# Neural-network predictions for materials that may not exist (not calculations)

Calculations on Ti2Mo4N3 (space group Pbcn) with ML-LDA yield a net magnetization of 0.000 μ_B/atom.